Calculated results with some random noise added

- alpha-quartz SiO2 [P3221], interstitial oxygen paired with interstitial oxygen: approximate HSE06 binding energy (positive if they attract) (O_i(0) + O_i(+1) → O_i–O_i(+1)) 1.8 eV
- diamond cubic Si, zinc on the silicon site next to a copper atom at an interstitial site: approximate HSE06 binding energy (positive if they attract) (between neutral defects) 1.32 eV
- orthorhombic Si2N2O, B(i) in the -1 charge state: approximate HSE06 activation energy for migration (within the (0 0 1) plane) 3.3 eV
- Al [Fm-3m], Au_Al with a neighbouring V_Al, fcc: approximate r2SCAN long-range migration barrier (in all three dimensions) 0.25 eV
- HfZrO4 [Pc], Si substituting for Hf as a nearest neighbour of the W_Hf substitutional defect, an ordered alloy: approximate HSE06 binding energy of the pair in charge state 0 -0.04 eV
- hexagonal La2O3, one O atom in an interstitial position paired with the Y-on-La substitution at nearest-neighbour distance: approximate HSE06 transition level above valence band (0/-2) 2.11 eV
- monoclinic ZrO2, Sr occupying one Zr site with the Cl_O substitutional defect as its nearest neighbour: approximate HSE06 (remark: Cl_O–Sr_Zr(+1) has rearranged away from the named sites; the host may rearrange around Cl_O–Sr_Zr(+1); the host may rearrange around Sr_Zr(0)) defect-pair binding energy for Cl_O(+1) + Sr_Zr(0) → Cl_O–Sr_Zr(+1) 0.93 eV
- α-Al2O3, Si at a site normally held by Al and Ge occupying one Al site side by side: approximate HSE06 ε(0/-2) referenced to the valence band edge 6.75 eV
- bixbyite In2O3, nearest-neighbour configuration of Ti on the In sublattice and Si on the In sublattice: approximate HSE06 binding energy (positive if they attract) (between neutral defects) -0.41 eV
- wurtzite GaN, B_Ga substitutional defect and a vacant Ga site on neighbouring sites: approximate HSE06 (remark: B_Ga–v_Ga can rearrange into a lower defect) binding energy (attraction positive) for B_Ga(0) + v_Ga(0) → B_Ga–v_Ga(0) 0.33 eV
- wurtzite AlN [P63mc], complex of a vacancy on the N sublattice and Zn occupying one Al site at nearest-neighbour separation: approximate HSE06 defect-pair binding energy for Zn_Al(-1) + v_N(+1) → Zn_Al–v_N(0) 1.21 eV
- GaSb, F interstitial [-1], zinc-blende: approximate HSE06 migration barrier (in all three dimensions) 0.47 eV
- zinc-blende GaAs, nearest-neighbour pair of the As vacancy and a single Sn atom replacing Ga: approximate HSE06 (remark: Sn_Ga–v_As can rearrange into a lower defect) +2/0 level relative to the VBM 0.51 eV
- 4H-SiC, C vacancy beside Ge on the Si site: approximate HSE06 ε(+2/+1) referenced to the valence band edge 1.58 eV
- cubic Y2O3, nearest-neighbour configuration of the Al-on-Y substitution and a single O vacancy: approximate HSE06 Fermi-level-dependent binding energy at mid-gap 1.09 eV
- o-HfO2 [Pca21], Si on Hf's site next to Sr on Hf's site: approximate HSE06 (remark: the host may rearrange around Si_Hf–Sr_Hf(0)) binding energy for all-neutral constituents 2.42 eV
- CdTe, substitutional Ti on the Cd sublattice diffusing with a Cd vacancy in charge state 0, zinc-blende: approximate HSE06 rate-limiting migration barrier (in all three dimensions) 1.49 eV
- β-Si3N4, vacancy left by a missing Si atom immediately neighbouring a vacancy left by a missing N atom: approximate HSE06 (remark: v_Si can rearrange into a lower defect) complex binding energy, v_N(+1) + v_Si(-1) → v_N–v_Si(0) 3.81 eV
- zinc-blende InP, N substituting for P with the In monovacancy as its nearest neighbour: approximate HSE06 (remark: N_P–v_In(0) can rearrange into a lower defect; the host may rearrange around N_P–v_In(0); N_P–v_In can rearrange into a lower defect; v_In(0) can rearrange into a lower defect; the host may rearrange around v_In(0); v_In can rearrange into a lower defect) neutral-state association energy 0.16 eV
- tetragonal rutile SnO2, Sb on Sn's site next to a vacancy of O: approximate HSE06 energy lowering upon pairing, Sb_Sn(+1) + v_O(+2) → Sb_Sn–v_O(+3) -1.13 eV
- ZnS, Br on interstitial sites in charge state +1, zinc-blende: approximate HSE06 long-range migration barrier (in all three dimensions) 1.06 eV
- h-BN [P63/mmc], C_B-Si_B complex: approximate HSE06 defect-pair binding energy for C_B(0) + Si_B(0) → C_B–Si_B(0) 0.64 eV
- β-Ga2O3 [C2/m], 1NN complex of an interstitial Li atom with a single N atom replacing O: approximate HSE06 binding energy at E_F = the host's own trapped hole's level -2.34 eV
- bulk 2H-MoS2, vacancy on the Mo sublattice and the Re-on-Mo substitution on neighbouring sites: approximate HSE06 (remark: the donor level of Re_Mo is probably too deep) binding energy of the neutral pair 1.2 eV